Rough figures, taken from calculations and perturbed at random

4H-SiC, 1NN complex of S at a site normally held by C with the P-on-C substitution / approximate HSE06 / binding energy for E_F pinned at the conduction band's bottom 0.3 eV